- NiIrCuAl (F-43m): ML-DFT (r2SCAN) reflectance (450 nm) 52.7 %